(213̄1)-oriented YMg₁₄Nb surface in R3̄
functional: ML-r²SCAN
E_surf: 0.86 J m-2